# Machine-learning estimates for known or invented materials

compound, space group, system, functional, remark, result
sodium palladium fluoride Na2PdF5, No. 12, -, ML-r²SCAN+rVV10, -, predicted E_g 1.13 eV
mercury scandium oxide Hg3ScO3, No. 64, Pb_O center, "an ML model of the study of a defect (r²SCAN+rVV10, against HSE06's band edges, with one trapped carrier's self-interaction removed)", further charges may be stable, mid-gap defect formation energy in the most favourable chemical-potential limit 4.25 eV
Th-Zr-Cu-Au compound ThZr3Cu10Au8, No. 166, -, ML-r2SCAN meta-GGA, -, bulk modulus B 149 GPa
C-type Lu2Si2O7 (110)/trigonal Pr2O3 (0001) stack, -, -, ML-r²SCAN+rVV10 with HSE06 band edges, 4f levels left out, valence band offset ΔE_v (positive if lower in the substrate) -0.91 eV
ordered Sr3Sb0.5P1.5, No. 160, -, ML-HSE06 hybrid DFT, -, ε_inf 6.36
MgMo3S4, P1, -, ML-r²SCAN+rVV10, -, electron effective mass m* 1.20 m0
Zr3Ba on amorphous HfO2, -, -, ML-r2SCAN meta-GGA, a learned potential made the glass, unrelaxed work of adhesion 2.48 J/m²
calcium indium nitride Ca8InN4, No. 87, -, ML-PBEsol with spin–orbit coupling, -, electron-phonon resistivity at 300 K 47 μΩ·cm